Estimates, from a fitted model

# ML-estimated Debye temperature [K]; ML-estimated Youngs modulus [GPa]; ML-estimated hardness [gigapascals]
ZnSiSnSe4: 207, 43.4, 2.05
SiBi: 169, 46.9, 1.14
ZrAgRbTe3: 145, 35.4, 1.26
Hg3B1.99Te0.01: 151, 55, 2.46
TiSiIr: 372, 282, 10.7
PdTaO5: 385, 165, 9.9
GaPd5P: 328, 180, 3.47
CB2: 1372, 423, 25.9